Estimates for ideal, clean interfaces

ML-predicted r2SCAN+rVV10 run on cubic NbN (100) deposited on tetragonal Ni₂B (101) finished: work per unit area to separate the interface into two free surfaces = 3.23 J/m^2
ML-predicted r2SCAN+rVV10 run on Fm-3m Pb(100) on I4/mmm Pr2O2Te(101) (remark: this method failed a lab check: work of separation) finished: work per unit area to separate the interface into two free surfaces = 0.58 J/m^2
ML-predicted r2SCAN+rVV10 run on cubic NbC (100) deposited on cubic RbI (100) (remark: this method failed a lab check: work of separation) finished: work per unit area to separate the interface into two free surfaces = 0.35 J/m^2
ML-predicted r2SCAN+rVV10 run on cubic LuRh₂ (110) deposited on orthorhombic CaCl₂ (110) (remark: this method failed a lab check: work of separation) finished: work per unit area to separate the interface into two free surfaces = 0.78 J/m^2
ML-predicted r2SCAN+rVV10 run on cubic ScAs (100) deposited on tetragonal CuInS₂ (101) (remark: this method failed a lab check: work of separation) finished: work per unit area to separate the interface into two free surfaces = 0.64 J/m^2
ML-predicted r2SCAN+rVV10 run on Sr (111) deposited on KCl (001) (rock salt type) (remark: this method failed a lab check: a work of adhesion's change between two substrates) finished: reversible work per unit area to separate the interface into two free surfaces = 0.21 J/m^2
ML-predicted r2SCAN+rVV10 run on monoclinic Co₂Al₉ (101) deposited on tetragonal KN₃ (100) (remark: this method failed a lab check: work of separation) finished: work per unit area to separate the interface into two free surfaces = 0.73 J/m^2
ML-predicted r2SCAN+rVV10 run on cubic LuMg (111) deposited on hexagonal Mg (0001) finished: work per unit area to separate the interface into two free surfaces = 1.65 J/m^2
ML-predicted r2SCAN+rVV10 run on hexagonal Cd (101̄1) deposited on hexagonal AlN (112̄0) (remark: this method failed a lab check: work of separation) finished: work per unit area to separate the interface into two free surfaces = 1.07 J/m^2
ML-predicted r2SCAN+rVV10 run on Sr (111) deposited on CaF₂ (111) (fluorite type) (remark: this method failed a lab check: a work of adhesion's change between two substrates) finished: reversible work per unit area to separate the interface into two free surfaces = 0.34 J/m^2
ML-predicted r2SCAN+rVV10 run on hexagonal Cr₂AlC (0001) deposited on hexagonal LaSeF (0001) (remark: this method failed a lab check: work of separation) finished: work per unit area to separate the interface into two free surfaces = 1.19 J/m^2
ML-predicted r2SCAN+rVV10 run on tetragonal KAgO (101) deposited on cubic KCl (110) finished: work per unit area to separate the interface into two free surfaces = 0.32 J/m^2